Surrogate-model predictions

Task: estimate the ML-DFT-HSE06 result for the B_Hf–V_O complex in monoclinic hafnium dioxide (remark: shallow levels aren't counted).
Answer: (2-/3-) thermodynamic transition level below the conduction band edge 0.38 eV

Task: estimate the ML-estimated DFT-HSE06 result for the As_O–F_O complex in sapphire (aluminium oxide).
Answer: pair binding energy for As_O[4+] + F_O[+] -> (As_O-F_O)[5+] (energy cost of separating the pair) -0.99 eV

Q: What does surrogate DFT-r2SCAN give for Ta diffusing interstitially in 4H-carborundum (q=+3)?
A: The migration barrier is 2.15 eV.